Surrogate-model predictions

[estimated HSE06] bulk hexagonal BN, complex of substitutional Ga on the B sublattice and interstitial Fe: binding energy (positive if they attract) (Ga_B(0) + Fe_i(0) → Ga_B–Fe_i(0)) = 1.27 eV
[surrogate HSE06] α-Al2O3 [R-3c], Cl at a site normally held by O in the first coordination shell of Ge on the Al sublattice: binding energy (positive if they attract) (Fermi level at the valence band's top) = -0.36 eV